Machine-learning estimates, not calculations

At the estimated r2SCAN+rVV10 level, Ba2BiSbO6(01-12) grown on potassium chloride (100) shows an ideal work of separation of 0.43 J/m^2.
According to estimated r2SCAN+rVV10, YGe3(001) grown on silver aluminum selenide (103) (remark: this method failed a lab check: work of separation) has an ideal work of separation of 1.05 J/m^2.
According to estimated r2SCAN+rVV10, Pm-3m BaSnO3(100) on I-42d MgSiAs2(001) has an ideal work of separation of 1.74 J/m^2.
According to estimated r2SCAN+rVV10, cubic carbon(111) grown on aluminum phosphide (111)A has an ideal work of separation of 3.38 J/m^2.